Task: estimate the ML-DFT-r2SCAN result for tetragonal Mo₂AlCo intermetallic [P4/mmm].
Answer: elastic tensor component C44 135.3 GPa

Task: estimate the ML-DFT-r2SCAN result for rhombohedral HfAl₂Cr₃Cu₂Pt [R3m].
Answer: unscreened free-carrier plasma energy ħω_p 1.91 eV

Task: estimate the ML-DFT-r2SCAN result for ScRh2Mo [Fm-3m].
Answer: ε_2^inter(1.25 eV) 38.4

Q: What does ML-DFT-r2SCAN give for a neutral Al vacancy in Ti4ZnAl11 [P4mm] (Al-rich)?
A: The ΔE_f without atomic relaxation is 1.85 eV.

Q: What does ML-r2SCAN+rVV10 and r2SCAN give for monoclinic Zn₃In₆GeSe₉S₄ [P2₁/c]?
A: The I_IR of the strongest band is 647 km/mol.

Q: What does ML-DFT-r2SCAN give for orthorhombic Ga₂Co₆B₁₂Mo [Immm]?
A: The ε_2^inter(3 eV) is 14.2.

Task: estimate the ML-r2SCAN+rVV10 shifted to the HSE06 gap result for monoclinic Ba₄(As₂S₆)₃ [C2/m].
Answer: index of refraction at 589 nm 2.56

Q: What does ML-DFT-r2SCAN give for rhombohedral yttrium titanium nitride YTiN₂ [R-3m]?
A: The small-sphere absorption in water over the 400–700 nm range is 17.4 μm²/μm³.